Machine-learning estimates, not calculations

Crystal & Functional & Remark & Result \\
\hline
Tc(0001) [P6_3/mmc] on BaSiO3(001) [P2_12_12_1] & ML-estimated r²SCAN+rVV10 & this method failed a lab check: work of separation & separation work 0.98 J/m2 \\
Pmmn RuB2(001) on Fddd TiSi2(010) & ML-estimated r²SCAN+rVV10 & - & separation work 3.77 J/m2 \\
Y2BiO2(101) [I4/mmm] on AlF3(11-20) [R-3c] & ML-estimated r²SCAN+rVV10 & this method failed a lab check: work of separation & separation work 0.87 J/m2 \\
Au(111) in contact with Mo-terminated cubic perovskite-type SrMoO3(001) & ML-estimated r²SCAN+rVV10 & this method has passed no lab check, and failed one on pairs that react & ideal work of separation (W_sep) 1.59 J/m2 \\
TiSi(001) [Pnma] on Pd(110) [Fm-3m] & ML-estimated r²SCAN+rVV10 & - & separation work 4.15 J/m2 \\
Fm-3m Rh2P(111) on P-6m2 WN(0001) & ML-estimated r²SCAN+rVV10 & - & separation work 4.07 J/m2 \\
Mo(110) in contact with Si3N4(10−10) (β-silicon nitride type) & ML-estimated r²SCAN+rVV10 & this method failed its lab check & ideal work of separation (W_sep) 3.28 J/m2 \\
Pnnm Ti2Se(100) on Fm-3m Pt(100) & ML-estimated r²SCAN+rVV10 & - & separation work 4.91 J/m2 \\
PdGa(110) [P2_13] on BaZrN2(001) [P4/nmm] & ML-estimated r²SCAN+rVV10 & this method failed a lab check: work of separation & separation work 1.52 J/m2 \\
Pt(111) on NiGe(111) (MnP structure) & ML-estimated r²SCAN+rVV10 & this method has passed no lab check, and failed one on pairs that react & ideal work of separation (W_sep) 3.87 J/m2 \\
P4132 Nb3Al2C(110) on Pm-3n W(110) & ML-estimated r²SCAN+rVV10 & - & separation work 5.25 J/m2 \\
YSi(111) [Cmcm] on AgYTe2(100) [P-42_1m] & ML-estimated r²SCAN+rVV10 & this method failed a lab check: work of separation & separation work 0.96 J/m2 \\
Nb4O5(101) [P4_2/nmc] on SrCuAs(10-10) [P6_3/mmc] & ML-estimated r²SCAN+rVV10 & this method failed a lab check: work of separation & separation work 1.51 J/m2 \\
CuAlO2(01-12) [R-3m] on K3Bi(10-10) [P6_3/mmc] & ML-estimated r²SCAN+rVV10 & - & separation work 0.47 J/m2 \\
PrH2(110) [Fm-3m] on K(110) [Im-3m] & ML-estimated r²SCAN+rVV10 & - & separation work 0.46 J/m2 \\
SiGe(110) [F-43m] on CdF2(110) [Fm-3m] & ML-estimated r²SCAN+rVV10 & - & separation work 1.92 J/m2 \\